compound, method, ΦBn [eV]
Sb(0001) on WO3(−101) (monoclinic tungsten trioxide structure), ML-r2SCAN+rVV10 with HSE06 band edges, 0.15
Pt(111) on SnO2(100) (rutile structure), ML-r2SCAN+rVV10 with HSE06 band edges, 0.27
Pd(111) on ScN(001) (rock salt structure), ML-r2SCAN+rVV10 with HSE06 band edges, 0.20
film of Bi(0001) on CaF2(111), ML-r2SCAN+rVV10 with HSE06 band edges, 3.98
film of Rh(001) on polar orthorhombic hafnia-structured ZrO2(210), ML-r2SCAN+rVV10 with HSE06 band edges, 2.47
film of CuZn(110) on GaN(11−20), ML-r2SCAN+rVV10 with HSE06 band edges, 1.37
TiN(001) on CuAlO2(01−12) (delafossite structure), ML-r2SCAN+rVV10 with HSE06 band edges, 0.95
film of Ru(0001) on HfGeO4(112), ML-r2SCAN+rVV10 with HSE06 band edges, 2.85
film of Ir(001) on AlF3(10−10), ML-r2SCAN+rVV10 with HSE06 band edges, 3.37
In(101) on MgCO3(10−14) (calcite structure), ML-r2SCAN+rVV10 with HSE06 band edges, 2.35
Pt3Sn(111) on LiYF4(112) (scheelite structure), ML-r2SCAN+rVV10 with HSE06 band edges, 4.71
In(101) on Na2O(110) (antifluorite structure), ML-r2SCAN+rVV10 with HSE06 band edges, 0.44